Approximate values from a learned model

| Crystal | Space group | System | Theory | Remark | Result |
|---|---|---|---|---|---|
| Y<sub>6</sub>Sc<sub>2</sub>Ge<sub>5</sub>RuS | R3m | - | ML-r²SCAN | - | crystallographic density D<sub>x</sub> 5.56 g/cm³ |
| (NH<sub>4</sub>)<sub>2</sub>TiSb<sub>4</sub>O<sub>13</sub> | P-1 | - | ML-r²SCAN+rVV10 | - | splitting between the lowest and second-lowest conduction bands 0.24 eV |
| R3m ZrCl2(0001) on P-3m1 CaMg2N2(10-11) | - | - | ML-r²SCAN+rVV10 with HSE06 band edges | - | electron barrier from CaMg<sub>2</sub>N<sub>2</sub> into ZrCl<sub>2</sub> -2.33 eV |
| Cr(110)/V<sub>3</sub>B<sub>2</sub>(100) | - | - | ML-r²SCAN+rVV10 | - | minimum distance across the interface d<sub>min</sub> 2.14 Å |
| scandium silicide ScSi<sub>3</sub> | Pmma | - | ML-r²SCAN | - | atomic volume 16.8 A^3/atom |
| C<sub>14</sub>H<sub>12</sub>Co<sub>3</sub>N<sub>2</sub>O<sub>12</sub> | P-1 | - | ML-r²SCAN+rVV10 | - | ZPVE 179 meV per atom |
| amorphous As51Ag4Se45 | - | - | ML-r²SCAN+rVV10 | a learned potential made the glass | average distance between bonded atoms 2.481 Å |
| La3P3N8 | C2 | - | ML-HSE | - | crystallographic density D<sub>x</sub> 5.63 g/cm³ |
| Ba4Sn2C | I41/amd | - | ML-r²SCAN | - | formation energy with SOC -0.45 eV per atom |
| lanthanum molybdenum platinum nitride La<sub>2</sub>MoPtN | Pm | - | ML-r²SCAN | - | N(E<sub>F</sub>) 0.535 per eV per atom |
| aluminum platinum silicide AlPt<sub>4</sub>Si<sub>4</sub> | I422 | - | ML-r²SCAN | - | DOS at E<sub>F</sub> 0.198 per eV per atom |
| AlCdIn<sub>5</sub>Se<sub>12</sub>S<sub>2</sub> | C2 | at 300 K | ML-r²SCAN | - | upper cut-off frequency enclosing 90% of the integrated spectral thermal conductivity κ(ω) 50.0 cm⁻¹ |